| Crystal | Functional | Remark | Volumetric mass density [g/cc] |
|---|---|---|---|
| amorphous Si96As4 oxide | ML-r2SCAN+rVV10 | a learned potential made the glass | 2.27 |
| germanium-silicon-selenium-sulfur glass (17 at.% Ge, 44 at.% Si, 28 at.% Se and 11 at.% S) | ML-r2SCAN+rVV10 | a learned potential made the glass | 3.40 |
| W$_{11.1}$Nb$_{10.3}$Ti$_{3.7}$La$_{3.4}$O$_{71.5}$ glass | ML-r2SCAN+rVV10 | a learned potential made the glass | 4.98 |
| Sr$_{21.5}$Al$_{12.7}$B$_{7.9}$Si$_{1.8}$O$_{56}$ glass | ML-r2SCAN+rVV10 | a learned potential made the glass | 3.70 |
| silicon-selenium-sulfur glass (35 at.% Si, 42 at.% Se and 23 at.% S) | ML-r2SCAN+rVV10 | a learned potential made the glass | 2.77 |
| amorphous Pt50B43Si7 | ML-r²SCAN | a learned potential made the glass | 12.97 |
| amorphous Ca64La36 oxynitride with 47% N | ML-r2SCAN+rVV10 | a learned potential made the glass | 4.19 |
| amorphous Ta76Ba19Ca5 oxide | ML-r2SCAN+rVV10 | a learned potential made the glass | 7.13 |
| germanium-tellurium-selenium glass (14 at.% Ge, 67 at.% Te and 19 at.% Se) | ML-r2SCAN+rVV10 | a learned potential made the glass | 5.28 |
| Si$_{19.1}$Ca$_{16.7}$Zr$_{3.1}$O$_{61.1}$ glass | ML-r2SCAN+rVV10 | a learned potential made the glass | 2.98 |
| amorphous Hf50Al28Ga17Si5 oxynitride with 21% N | ML-r2SCAN+rVV10 | a learned potential made the glass | 7.18 |
| amorphous Ag50K31Zr19 oxide | ML-r2SCAN+rVV10 | a learned potential made the glass | 5.51 |
| germanium-silicon-tellurium glass (45 at.% Ge, 25 at.% Si and 30 at.% Te) | ML-r2SCAN+rVV10 | a learned potential made the glass | 4.79 |
| Zr$_{18.8}$Y$_{12.3}$Al$_{5.1}$O$_{63.8}$ glass | ML-r2SCAN+rVV10 | a learned potential made the glass | 5.14 |
| amorphous Co64La31Ca5 oxynitride with 66% N | ML-r2SCAN+rVV10 | a learned potential made the glass | 5.88 |
| amorphous Zr52Hf48 oxynitride with 54% N | ML-r2SCAN+rVV10 | a learned potential made the glass | 7.75 |
| Ge$_{20.8}$Ga$_{15.1}$O$_{64.2}$ glass | ML-r2SCAN+rVV10 | a learned potential made the glass | 4.39 |
| amorphous Sb44In41Si7Al8 oxide | ML-r2SCAN+rVV10 | a learned potential made the glass | 6.00 |
| Al$_{19}$Ti$_{12}$Si$_{5.5}$O$_{63.5}$ glass | ML-r2SCAN+rVV10 | a learned potential made the glass | 3.27 |
| germanium-arsenic-selenium glass (12 at.% Ge, 17 at.% As and 71 at.% Se) | ML-r2SCAN+rVV10 | a learned potential made the glass | 4.25 |
| non-crystalline cobalt-aluminum-hafnium (79 at.% Co, 14 at.% Al and 7 at.% Hf) | ML-r²SCAN | a learned potential made the glass | 8.73 |
| amorphous Zr78La22 oxynitride with 42% N | ML-r2SCAN+rVV10 | a learned potential made the glass | 5.69 |
| P$_{18.9}$Si$_{14.9}$O$_{44.3}$N$_{21.8}$ glass | ML-r2SCAN+rVV10 | a learned potential made the glass | 2.65 |
| Ta$_{21.9}$Pb$_{6.4}$Si$_{3.5}$O$_{68.2}$ glass | ML-r2SCAN+rVV10 | a learned potential made the glass | 7.20 |